Approximate values: calculated results with some random noise added.

If approximate r2SCAN+rVV10 with HSE06 band edges is used for a film of V8N(100) [P42/mnm] on LaAsTe(001) [Pnma] (remark: this method failed a lab check: a barrier's change between two metals on one substrate), the resulting hole barrier is 0.56 eV.
The approximate r2SCAN value of the migration barrier (within the (0 0 1) plane) for Co_i diffusion in La2O3 (P-3m1, hexagonal, neutral charge state, unpaired electrons: 1) is 0.07 eV.
Turning to Al in place of Ga or In at the interface of In0.5Ga0.5As on InP(001) (1.43×10¹⁴ per cm²), the approximate r2SCAN segregation energy (from the interior of In0.5Ga0.5As) amounts to -0.1 eV.
Evaluating the transition level above valence band (0/-1) for a defect pair of a Fe-on-Ga substitution and a Zn-on-Ga substitution (FeGa–ZnGa) in β-Ga2O3 with approximate HSE06 gives about 2.15 eV.
Property: migration barrier (along [1 1 -1]); system: Ge migration by the interstitial mechanism in Y3Al5O12 (Ia-3d, garnet, charge +2); approximate r2SCAN value: about 0.72 eV.
The conduction offset (film less substrate) obtained with approximate r2SCAN+rVV10 with HSE06 band edges for Fddd RuAl2(001) on P63/mmc InSe(0001) is 0.70 eV.
For C on O's site next to a vacancy of O in HfO2 (Pca21), the metastable transition level above valence band (+1/0) expected from approximate HSE06 is 2.75 eV.
The approximate PBE0 result for the binding energy (positive if they attract) (O_i(-2) + O_i(0) → O_i–O_i(-2)) of interstitial O next to interstitial O in alpha-Al2O3 (R-3c) is 0.6 eV.
In this work, the activation energy of diffusion for In migration by the vacancy mechanism in Cu (Fm-3m, fcc, on Cu's site, paired with a vacancy of Cu) at the approximate r2SCAN level is about 1.24 eV.
The approximate r2SCAN result for the lowest energy found relative to the nearest pair (charge +2, 4.57 Å apart) of a defect pair of an Al-on-Zn substitution and a F-on-O substitution (AlZn–FO) in wurtzite ZnO (P63mc) is about -0.74 eV.
In the case of Fe_i diffusion in SiC (F-43m, 3C, neutral charge state, unpaired electrons: 2), the migration barrier (in all three dimensions) from approximate HSE06 is 2.70 eV.
Approximate HSE06 | a defect pair of a Sb-on-Ge substitution and the H interstitial (Sb_Ge–H_i) in rutile GeO2 | binding energy (positive if they attract) (Fermi level at the conduction band's bottom) | about -0.87 eV
The transition level above valence band (+6/+4) obtained with approximate PBE0 for a defect pair of a N-on-O substitution and a N-on-O substitution (NO–NO) in monoclinic ZrO2 (remark: N_O–N_O(+6) may not be converged) is about 0.97 eV.
Result for C on N's site next to Y on Al's site in wurtzite AlN (P63mc) (remark: C_N–Y_Al(+4) may not be converged), approximate PBE0 level, transition level above valence band (+4/+3): about 0.8 eV.
The approximate r2SCAN segregation energy per defect for the Cu Σ13(510) GB with interstitial C at site 1 and substitutional C at the large-volume site is about -1.0 eV.
Next is the Ge/Si(001) heterostructure with an interfacial Ge or Si atom replaced by Ga (incorporated dose: 1.69x10^14 at/cm2), where approximate r2SCAN puts the segregation energy (from the interior of Si) at about -0.58 eV.
With the approximate r2SCAN functional, the transition level above valence band (0/-1) for Te on As's site next to a vacancy of In in CuAu-I ordered InGaAs2 (P-4m2, an ordered alloy) works out to about -0.18 eV.
Evaluating the segregation energy from the bulk for sample 1 of the contact of amorphous Mo0.33Si0.67 on silicon with Si replaced by Al at plane 2, site 1 (4 Si neighbours) with approximate r2SCAN (VASP, relaxed) gives -0.70 eV.
